Approximate values: calculated results with some random noise added.

System: Pb in place of Ge or Si at the interface of Si0.5Ge0.5 on Si(111) (1.95×10¹⁴ per cm²) (remark: the alloy is an ordered stand-in); functional: approximate r2SCAN meta-GGA; E(impurity in Si0.5Ge0.5) − E(impurity in Si): 0.06 eV.
With exchange and correlation described by approximate dielectric-dependent hybrid + spin-orbit coupling, the conduction band offset Ec(second layer) − Ec(first layer) for CaZrO3/BaTiO3 on SrTiO3(001) (remark: this method failed a lab check: barrier for electrons) is -2.1 eV.
Question: For the cadmium telluride–Hg0.4375Cd0.3125Mg0.25Se0.125Te0.875 heterointerface, (110) orientation, at the in-plane lattice constant of CdTe, what is the conduction band offset Ec(second layer) − Ec(first layer) in approximate HSE06 + spin-orbit coupling? Answer: -0.32 eV.
This section concerns the O interstitial at the interface between Si0.5Ge0.5 and the Ge(001) substrate (1.55×10¹⁴ per cm²) (remark: the alloy is an ordered stand-in), whose bulk-to-interface segregation energy ΔE_seg (Si0.5Ge0.5 bulk reference) in approximate r2SCAN meta-GGA is about 0.0 eV.
Turning to a substitutional phosphorus impurity at the a-Ti0.62(Si,Ge)0.38-on-Si0.5Ge0.5 contact (sample 3, atomic plane 5, Si site 1, first shell of 1 Ge and 3 Si), the approximate r2SCAN (VASP, relaxed, force limit: 0.01, k points: 4) change in electron Schottky barrier height amounts to -0.45 eV.
In the approximate r2SCAN+rVV10 with HSE06 band edges description of P4/nmm TmOI(001) on I-42m Cu2CdSnS4(001) (remark: 4f levels left out), the valence band offset Ev(film) − Ev(substrate) is -1.4 eV.
In the case of the AlAsSb (Sb fraction 0.3125)–InGaAs (In fraction 0.5625) heterointerface, (001) orientation, at the in-plane lattice constant of InP, the conduction band offset Ec(second layer) − Ec(first layer) from approximate HSE06 + spin-orbit coupling is about -0.7 eV.
For Sn on In's site next to Sn on In's site in InGaZnO4 (P2/m, an ordered alloy), the binding energy for neutral pair from neutral constituents (isolated defects minus complex) at the approximate HSE06 hybrid DFT level of theory is 0.08 eV.
The approximate r2SCAN+rVV10 with HSE06 band edges number for the φBn of single-layer molybdenum disulfide/niobium(100) (remark: the sheet didn't stay whole; this method failed a lab check: a barrier's change between two contacts, against spectra) is about 0.7 eV.
The approximate r2SCAN+rVV10 with HSE06 band edges functional places the conduction band offset Ec(film) − Ec(substrate) for zinc orthostannate (011) [spinel (111)] on top of SrAu2O4(100) at 0.43 eV.
Based on approximate HSE06 hybrid DFT, the binding energy for neutral pair from neutral constituents (isolated defects minus complex) for a native F interstitial next to a native F interstitial (F_i–F_i) in fluorite calcium difluoride is estimated at 0.52 eV.
